# Learned estimates of DFT results for materials that may not exist (not calculations)

SrMg2Al4SiC2N10 (space group R-3m) by ML-r²SCAN => rigidity modulus 54 GPa